Surrogate-model predictions

C15 YRh2(100)/rhombohedral LaAlO3(11-20) interface | ML-predicted r²SCAN+rVV10 (remark: this method failed a lab check: work of separation) | work per unit area to separate the interface into two free surfaces 1.74 J m⁻²
orthorhombic W2C(010)/zircon-type CaCrO4(110) interface | ML-predicted r²SCAN+rVV10 (remark: this method failed a lab check: work of separation) | work per unit area to separate the interface into two free surfaces 2.43 J m⁻²
hexagonal BaAg5(11-21)/hexagonal AlN(11-20) interface | ML-predicted r²SCAN+rVV10 (remark: this method failed a lab check: work of separation) | work per unit area to separate the interface into two free surfaces 1.2 J m⁻²
cubic C(110)/trigonal Li2CeP2(0001) interface | ML-predicted r²SCAN+rVV10 | work per unit area to separate the interface into two free surfaces 1.02 J m⁻²
monoclinic Pt3Si(11-1)/cubic ZnSe(110) interface | ML-predicted r²SCAN+rVV10 (remark: this method failed a lab check: work of separation) | work per unit area to separate the interface into two free surfaces 1.23 J m⁻²
P63/mmc PtSb(10-10) on Pnma CuSbS2(001) | ML-predicted r²SCAN+rVV10 (remark: this method failed a lab check: work of separation) | work per unit area to separate the interface into two free surfaces 0.43 J m⁻²
interface between W(110) and lithium metasilicate-structured Li2SiO3(100) | ML-predicted r²SCAN+rVV10 (remark: this method failed a lab check: a work of adhesion's change between two substrates) | reversible work per unit area to separate the interface into two free surfaces 0.77 J m⁻²
P42/mnm RuO2(100) on Fm-3m SnF3(110) | ML-predicted r²SCAN+rVV10 (remark: this method failed a lab check: work of separation) | work per unit area to separate the interface into two free surfaces 1.22 J m⁻²
Im-3m Nb(111) on Fm-3m Cu(111) | ML-predicted r²SCAN+rVV10 | work per unit area to separate the interface into two free surfaces 3.37 J m⁻²
monoclinic Ir4Si5(001)/delafossite PtCoO2(0001) interface | ML-predicted r²SCAN+rVV10 | work per unit area to separate the interface into two free surfaces 5.74 J m⁻²
Cmcm CaTi2O4(021) on Pm-3m FeCo(110) | ML-predicted r²SCAN+rVV10 | work per unit area to separate the interface into two free surfaces 3.55 J m⁻²
hexagonal NbAu2(10-10)/orthorhombic PtGe(001) interface | ML-predicted r²SCAN+rVV10 | work per unit area to separate the interface into two free surfaces 3.63 J m⁻²
cubic Co2MnSi(111)/anti-Ruddlesden–Popper Ca4Bi2O(001) interface | ML-predicted r²SCAN+rVV10 (remark: this method failed a lab check: work of separation) | work per unit area to separate the interface into two free surfaces 1.63 J m⁻²
Cmcm YGe(111) on P-3m1 La2O3(0001) | ML-predicted r²SCAN+rVV10 (remark: this method failed a lab check: work of separation) | work per unit area to separate the interface into two free surfaces 1.34 J m⁻²
hexagonal Ti(0001)/cubic LaNi2(100) interface | ML-predicted r²SCAN+rVV10 | work per unit area to separate the interface into two free surfaces 3.65 J m⁻²
cubic NbRuSb(100)/orthorhombic Zn2SnO4(001) [spinel (100)] interface | ML-predicted r²SCAN+rVV10 | work per unit area to separate the interface into two free surfaces 1.87 J m⁻²
tetragonal PtS(001)/tetragonal MnF2(100) interface | ML-predicted r²SCAN+rVV10 | work per unit area to separate the interface into two free surfaces 0.46 J m⁻²
hexagonal ScB2(11-20)/α-Pt2Si(112) interface | ML-predicted r²SCAN+rVV10 | work per unit area to separate the interface into two free surfaces 3.83 J m⁻²
P63/mcm Y5Si3(0001) on P-3m1 BaMg2Sb2(0001) | ML-predicted r²SCAN+rVV10 (remark: this method failed a lab check: work of separation) | work per unit area to separate the interface into two free surfaces 2.15 J m⁻²
Fm-3m Al(100) on I4/mmm Ba2ZnN2(001) | ML-predicted r²SCAN+rVV10 (remark: this method failed a lab check: work of separation) | work per unit area to separate the interface into two free surfaces 1.18 J m⁻²
rhombohedral Y2C(0001)/cubic PtP2(100) interface | ML-predicted r²SCAN+rVV10 (remark: this method failed a lab check: work of separation) | work per unit area to separate the interface into two free surfaces 3.35 J m⁻²
hexagonal Hf(10-11)/fcc Pd(100) interface | ML-predicted r²SCAN+rVV10 | work per unit area to separate the interface into two free surfaces 5.6 J m⁻²
Fm-3m TaC(100) on Fm-3m GdSb(100) | ML-predicted r²SCAN+rVV10 | work per unit area to separate the interface into two free surfaces 1.75 J m⁻²
tetragonal Hf3Ge2(110)/pyrochlore Lu2Sn2O7(110) interface | ML-predicted r²SCAN+rVV10 (remark: this method failed a lab check: work of separation) | work per unit area to separate the interface into two free surfaces 2.86 J m⁻²